monoclinic CrPoGe in C2/m, monoclinic | ML-r2SCAN+rVV10 | bulk modulus K: 41.8 GPa
triclinic Lu4Ta2SnSe3O10 in P-1, triclinic | ML-r²SCAN | m_e*: 1.03 mₑ
orthorhombic HfSn in Cmcm, orthorhombic | ML-r²SCAN (remark: without LO-TO splitting) | ω_max(Γ): 199 1/cm
trigonal Ca5GeSe6(0001) surface in P-3m1, trigonal | ML-r2SCAN+rVV10 | VBM depth below vacuum: 5.72 eV